CoSc5 (space group Amm2, no. 38)
functional: ML-DFT (r2SCAN)
elastic shear modulus: 33 GPa

Cu3ThO5 (space group P-1)
functional: ML-DFT (r2SCAN)
predicted E_gap: 0.7 eV

As3Ga2Sb3Sr6 (space group P2_1/m, no. 11)
functional: ML-DFT (PBEsol)
K0: 38 GPa

Cl4K2O2Os (space group I4/mmm, no. 139)
functional: ML-hybrid DFT (HSE06)
predicted E_gap: 3.2 eV

GaAsO4 (space group P21/c)
functional: ML-r²SCAN+U and HSE06
static k value: 11

Ba3O15Ra2Ta4 (space group P-3m1, no. 164), (11-20)-oriented surface
functional: ML-DFT (r2SCAN)
E_surf: 1.0 J/m2

Mg2RhSr (space group P6_3/mmc, no. 194), Mg_Sr + Sr_Mg antisite pair, charge: 0
functional: ML-DFT (r2SCAN)
energy cost of swapping two nearby atoms: 1.4 eV

BaCs2O6P2 (space group R-3m, no. 166)
functional: ML-r²SCAN+rVV10
K0: 53 GPa